Neural-network predictions for real and hypothetical materials (not first-principles results):

[ML-DFT-r2SCAN] SeCdAs₄ (space group F222): cohesive energy = 2.62 eV/atom
[ML-r2SCAN+rVV10] Hg₂Te₃ (space group C222₁): cohesive energy = 1.86 eV/atom
[ML-r2SCAN+rVV10] half-Heusler TiPdGe: cohesive energy = 5.14 eV/atom
[ML-DFT-r2SCAN] LaPdAl₂ (space group Cmcm): cohesive energy = 4.58 eV/atom